Machine-learning estimates for known or invented materials:

Calculations on P-6m2 WC(10-11) on Pnma Ca2Si(011), fit 2 with ML-r2SCAN+rVV10 with HSE06 band edges (remark: this method failed a lab check) yield a p-SBH of 0.34 eV. With ML-r2SCAN+rVV10 with HSE06 band edges, we obtain for Fm-3m TaC(100) on I-42d CdSnAs2(110) (remark: this method failed a lab check) a p-SBH of 0.43 eV.